Neural-network predictions for real and hypothetical materials

ML-HSE06 with spin–orbit coupling gives the In0.375Al0.625As0.1875Sb0.8125/AlAs1−xSbx (x = 0.5) heterojunction, pseudomorphic on InP(001) (remark: this method failed a lab check) a hole barrier from the first layer into the second of 0.66 eV.